formula, space group, case, method, result
CdMgS2, P-4m2, -, ML-r²SCAN+rVV10, "isotopically pure average lattice thermal conductivity at 300 K (r2SCAN, BTE) 11.1 W/m·K"
C6H5HgN5S2, C2/c, temperature: 300, ML-DFT-r2SCAN, "isotopically pure average lattice thermal conductivity at 300 K (r2SCAN, BTE) 0.79 W/m·K"
indium tantalum nitride (InTa₃N₆), #12, temperature: 300, ML-DFT-r2SCAN, "isotopically pure average lattice thermal conductivity at 300 K (r2SCAN, BTE) 4.9 W/m·K"
ZnNa₂Si₂O₆, #43, T/K = 300, ML-DFT-r2SCAN, isotopically pure lattice thermal conductivity 2.46 W/m·K
strontium calcium neptunium iodide (SrCa₂Np₃I₁₅), #2, T/K = 300, ML-r²SCAN+rVV10, isotopically pure lattice thermal conductivity 0.46 W/m·K
lithium samarium vanadium oxide (LiSmV₄O₁₂), #15, T/K = 300, ML-DFT-r2SCAN, isotopically pure lattice thermal conductivity 1.66 W/m·K
RbVO₂(TeO₄)·H₂O, #14, -, ML-DFT-r2SCAN, "isotopically pure average lattice thermal conductivity at 300 K (r2SCAN, BTE) 1.19 W/m·K"
H₂Se₄O₉, #2, -, ML-DFT-r2SCAN, "isotopically pure average lattice thermal conductivity at 300 K (r2SCAN, BTE) 1.16 W/m·K"
HfBa₂OS₃, #63, -, ML-DFT-r2SCAN, "isotopically pure average lattice thermal conductivity at 300 K (r2SCAN, BTE) 2.89 W/m·K"
BiZnPS, #160, T/K = 300, ML-DFT-r2SCAN, isotopically pure lattice thermal conductivity 5.0 W/m·K
scandium silver selenide (ScAgSe₂), #194, T/K = 300, ML-DFT-r2SCAN, isotopically pure lattice thermal conductivity 1.63 W/m·K
beryllium hafnium oxide (Be₂HfO₄), #12, -, ML-DFT-r2SCAN, "isotopically pure average lattice thermal conductivity at 300 K (r2SCAN, BTE) 19.8 W/m·K"